Neural-network predictions for known or invented materials.

| crystal | symmetry | system | method | remark | result |
|---|---|---|---|---|---|
| In$_{0.125}$Al$_{0.0625}$Ga$_{0.8125}$As/In$_{0.25}$Ga$_{0.75}$As$_{0.5}$P$_{0.5}$ interface, pseudomorphic on GaAs(001) | - | - | ML-HSE06+SOC | this method failed a lab check | electron barrier from the first layer into the second 0.1 eV |
| film of orthorhombic Nb$_5$B$_6$(010) on orthorhombic SrCO$_3$(101) | - | - | ML-r²SCAN+rVV10 | this method failed a lab check | work of separation 1.0 J/m² |
| Ti3Ru on amorphous HfO2 | - | - | ML-r2SCAN meta-GGA | a learned potential made the glass; this method failed a lab check | effective work function 3.6 eV |
| BL FeBr$_3$ | - | - | ML-r²SCAN+rVV10 | this method failed a lab check | work of separation 0.20 J/m² |
| ThYAu$_2$InSn | P$\bar{4}$m2 | - | ML-r2SCAN meta-GGA | - | shear modulus 40 GPa |
| interface between crystalline Nb$_3$HfC$_4$ and a-ZrO$_2$ | - | - | ML-r2SCAN meta-GGA | a learned potential made the glass | unrelaxed work of separation 1.9 J/m² |
| AuCu$_3$/F-terminated diamond(001) | - | - | ML-r²SCAN with HSE06 band edges | this method failed a lab check | electron barrier 1.5 eV |
| Nb$_2$O$_5$(100) covered by NiAl(110) | - | - | ML-r²SCAN+rVV10 with HSE06 band edges | - | electron barrier 0.4 eV |
| PbSnO$_3$/PbTiO$_3$ interface, pseudomorphic on AgSbO$_3$(001) | - | - | an ML model of a dielectric-dependent hybrid+SOC | this method failed a lab check | electron barrier from the first layer into the second -0.2 eV |
| melt-quenched amorphous BNaCaO$_x$N$_y$ (B:Na:Ca = 39:32:29, O:N = 75:25) | - | - | ML-r2SCAN meta-GGA | a learned potential made the glass | static dielectric constant 9 |
| Sr$_7$NiIr$_8$F$_{48}$ | P1 | - | ML-r2SCAN meta-GGA | - | energy of formation -2.6 eV/atom |
| melt-quenched amorphous Mg$_{0.5}$Si$_{0.36}$Ga$_{0.14}$O$_{1.43}$ | - | - | ML-r²SCAN+rVV10 | a learned potential made the glass | formation energy -2.8 eV/atom |
| LaBiO$_2$Se | Amm2 | - | ML-r2SCAN meta-GGA | - | electronic permittivity 7.1 |
| Ni$_2$ZrAs | P6$_3$/mmc | - | ML-r2SCAN meta-GGA | - | phonon-limited resistivity at 300 K 58 μΩ cm |
| NbTe$_3$ | Cmcm | (010) slab | an ML model of the study of adsorption in HSE06 (starting from r²SCAN's structures) | - | adsorption energy of N by HSE06 1.9 eV |
| NaGa$_2$HfCN$_5$ | Pm | - | ML-r2SCAN meta-GGA | - | shear modulus 41 GPa |
| La$_2$Cu$_2$O$_5$ | Pna2$_1$ | - | ML-r2SCAN meta-GGA | - | mean electron mass 9 m_e |
| K2Rb4GeF12 | Pmm2 | - | ML-r2SCAN meta-GGA | without LO-TO splitting | top optical phonon 601 cm-1 |
| Ba2MgAsP | Cmc21 | - | ML-r²SCAN+rVV10 | - | mean electron mass 0.4 m_e |
| R-3m RbNdS2(0001) on P63mc AlN(10-10) | - | - | ML-r²SCAN+rVV10 with HSE06 band edges | 4f levels left out | valence offset (film less substrate) 3.9 eV |
| amorphous As31S28Se41 | - | - | ML-r²SCAN+rVV10 | a learned potential made the glass | density 3.8 g/cm³ |
| YCu$_2$Al | Fm$\bar{3}$m | diffusion of interstitial aluminum, path: the easiest | ML-r²SCAN on a learned potential's paths | - | migration barrier 0.5 eV |
| Ge4SeS3 | P-1 | As on Ge's site | ML-r²SCAN+rVV10 with HSE06 band edges | further charges may be stable | transition level above valence band (+1/0) 1.1 eV |
| C$_8$H$_{10}$N$_4$O$_4$ | P$\bar{1}$ | - | ML-r²SCAN+rVV10 | - | mean electron mass 5 m_e |